Surrogate-model predictions

Compound & Symmetry & Case & Theory & Result \\
\hline
GaN & - & substitutional carbon on the nitrogen site next to substitutional tantalum on the gallium site & ML-estimated hybrid DFT (HSE06) & association energy ((C$_{\mathrm{N}}$–Ta$_{\mathrm{Ga}}$)$^{×}$ formed from C$_{\mathrm{N}}$′ + Ta$_{\mathrm{Ga}}^{•}$, positive = bound) 0.79 eV \\
hexagonal BN & - & substitutional indium on the boron site next to the boron self-interstitial & surrogate hybrid DFT (HSE06) & association energy (neutral pair from neutral constituents, positive = bound) 2.3 eV \\
C & Fd-3m & B on C's site next to interstitial Fe & ML-hybrid DFT (HSE06) & association energy ((B$_{\mathrm{C}}$–Fe$_{\mathrm{i}}$)$^{×}$ formed from B$_{\mathrm{C}}$′ + Fe$_{\mathrm{i}}^{•}$, positive = bound) 1.45 eV \\
zinc-blende InP & F-43m & interstitial F next to interstitial O & ML-hybrid DFT (HSE06) & association energy ((F$_{\mathrm{i}}$–O$_{\mathrm{i}}$)′ formed from F$_{\mathrm{i}}$′ + O$_{\mathrm{i}}^{×}$, positive = bound) 0.39 eV \\